Approximate values: calculated results with some random noise added.

Q: What is the approximate r2SCAN meta-GGA E(d = 4.77 Å) − E(nearest pair) for q = +1 (lowest found) for substitutional F on the O site complexed with substitutional Ti on the Hf site in monoclinic hafnium(IV) oxide? A: 0.14 eV.
Entry for Cl on S's site next to Nb on W's site in 2H-WS2 (P63/mmc): approximate r2SCAN meta-GGA E(d = 5.06 Å) − E(nearest pair) for q = 0 (lowest found) = about 0.32 eV.
Approximate r2SCAN meta-GGA E(d = 5.55 Å) − E(nearest pair) for q = -1 (lowest found) for substitutional C on the Si site complexed with substitutional Ga on the Si site in zincblende Si₀.₅Ge₀.₅ (long-range-ordered alloy) (remark: C_Si–Ga_Si(-1) can rearrange into a lower defect): 0.08 eV.
Estimated E(d = 4.36 Å) − E(nearest pair) for q = 0 (lowest found) for a C antisite on the Si site complexed with a C antisite on the Si site in 3C-carborundum (approximate r2SCAN meta-GGA): about -0.08 eV.
Approximate r2SCAN meta-GGA predicts the E(d = 4.47 Å) − E(nearest pair) for q = -1 (lowest found) for substitutional Li on the Ga site complexed with substitutional Si on the Ga site in β-gallium sesquioxide to be 0.32 eV.
At the approximate r2SCAN meta-GGA level, the E(d = 2.52 Å) − E(nearest pair) for q = -2 (lowest found) for Be on C's site next to Ge on C's site in C (Fd-3m) is -1.6 eV.
The approximate r2SCAN meta-GGA result for the E(d = 4.28 Å) − E(nearest pair) for q = +2 (lowest found) of substitutional F on the O site complexed with substitutional Si on the In site in bixbyite diindium trioxide (Ia-3) is about 0.57 eV.
The E(d = 4.93 Å) − E(nearest pair) for q = +1 (lowest found) for Cl on Se's site next to a vacancy of Se in 2H-WSe2 (P63/mmc), according to approximate r2SCAN meta-GGA, is 0.17 eV.
Checked the approximate r2SCAN meta-GGA E(d = 3.86 Å) − E(nearest pair) for q = -2 (lowest found) for substitutional N on the O site complexed with substitutional Zn on the Al site in α-aluminum(III) oxide and got -0.2 eV.
With the approximate r2SCAN meta-GGA functional, the E(d = 4.14 Å) − E(nearest pair) for q = +2 (lowest found) for substitutional F on the O site complexed with substitutional F on the O site in hafnon (hafnium(IV) silicate) works out to 0.03 eV.
Question: For B on Si's site next to C on N's site in β-Si3N4 (P63/m), what is the E(d = 3.11 Å) − E(nearest pair) for q = -2 (lowest found) in approximate r2SCAN meta-GGA? Answer: -0.06 eV.
Checked the approximate r2SCAN meta-GGA E(d = 3.73 Å) − E(nearest pair) for q = -1 (lowest found) for F on O's site next to Mg on Hf's site in monoclinic HfO2 (P21/c) and got 0.6 eV.
